A fitted model's guesses for materials that may not exist (not calculations)

Within ML-r2SCANh, Pd2 Rb2 S5 (C2/c) is found to have an electronic permittivity of 5.98.
Within ML-DFT (r2SCAN), Ba2 K1 O5 P1 (I4/mcm) is found to have a hole mass of 1.58 m_e.
Cl incorporated on the S sublattice in niobium trisulfide (P-1) was studied in ML-DD-RSH-CAM (remark: further charges may be stable), where its transition level above valence band (0/-1) equals 0.72 eV.
amorphous Co67Si16B12Ta5 was studied in ML-DFT (r2SCAN) (remark: a learned potential made the glass), where its formation energy equals -0.09 eV/atom.